Machine-learning estimates, not calculations

hexagonal Ru (10-11)/cubic Mo$_3$Si (110); ML-estimated r2SCAN+rVV10; ideal work of separation 5.36 J/m2
tetragonal Ir$_3$Si (110)/hexagonal Ni$_3$N (0001); ML-estimated r2SCAN+rVV10; ideal work of separation 4.9 J/m2
Pnma Ca3SiO(001) on P42/mnm SnO2(110); ML-estimated r2SCAN+rVV10; ideal work of separation 2.07 J/m2
cubic HfRu (100)/orthorhombic LaRh (010); ML-estimated r2SCAN+rVV10; ideal work of separation 2.93 J/m2